Throughout this document, values are a machine-learned model's estimates of what the named functional would produce, not calculations or measurements. Some random noise has been added.

[surrogate HSE06] The neutral-pair binding energy (positive when the pair is more stable than its separate neutral parts) for B at a site normally held by Ti in the first coordination shell of Nb substituting for Ti in tetragonal SrTiO3 is about 3.0 eV.
With surrogate HSE06, the defect-pair binding energy for the first-neighbour pair formed by the P_Si substitutional defect and an interstitial Ag atom in SiGe, ordered as zinc blende (the real alloy is random) (remark: all defects neutral) is 0.1 eV.
The surrogate r2SCAN prediction for the work of separation after relaxation of the Ba(110)/MgSiN2(100) (β-NaFeO2 structure) junction incorporating 3.1e14 atoms/cm² of N (remark: not checked against measurements) is 1.65 J/m2.
Estimated segregation energy (best interface site versus semiconductor bulk, negative values favour pile-up) for the Mo interstitial at an interface site in the TiIr3 (relaxed from COD 1523588)/Si(001) stack (remark: an idealized interface) (surrogate r2SCAN): -2.13 eV.
We consider one vanadium atom in an interstitial position at the interface of NiGa on SiGe(001) (remark: an idealized interface), for which the surrogate r2SCAN minimum segregation energy (interface minus semiconductor interior, at the most favourable site) is about -2.0 eV.
Surrogate r2SCAN | an interface between MoN (rock salt) and Si(001) containing Te at a site normally held by Si (remark: an idealized interface) | energy of segregation (dopant at the optimal interface site minus dopant in the semiconductor) | about -1.64 eV
What does surrogate HSE06 give for the interstitial binding energy (relative to the existing neutral cluster and a distant neutral interstitial, positive if bound) of Si containing an interstitial S atom attached to the vacancy-dopant cluster B4V? 5.40 eV.
The surrogate HSE06 number for the pairwise binding energy of the S_Ge substitutional defect adjacent to the Na-on-Si substitution in SiGe (remark: all defects neutral) is 3.08 eV.
The surrogate r2SCAN number for the interface segregation energy (lowest-energy interface site minus semiconductor bulk site) of the S_i defect where PtSn2 meets Si(001) (remark: an idealized interface) is about -1.6 eV.
For one S atom in an interstitial position at the interface of Ge(111) with an overlayer of Gd3Si5 (remark: an idealized interface), surrogate r2SCAN gives the segregation energy as -4.92 eV.
